Q: What does ML-r2SCAN with HSE06 band edges give for Rh on Ga's site in GaAlO3 [Pna21] (in the growth that favours it most) (remark: further charges may be stable)?
A: The formation energy with Fermi level in mid gap is 0.7 eV.